Crystal	Symmetry	Theory	Result
K2VCl6	Immm	ML-r2SCAN+U+rVV10	density-of-states mass of conduction electrons 2.8 mₑ
ErLuTe2	Pn-3, #201	ML-r²SCAN	θ_Debye 195 K
Ca2Ni3Pt4	C2/m, #12	ML-r²SCAN	estimated SOC-corrected band gap 0.00 eV
Hf2Mg4ZnAl	P-3m1, #164	ML-r²SCAN	modulus of hydrostatic compression 72 GPa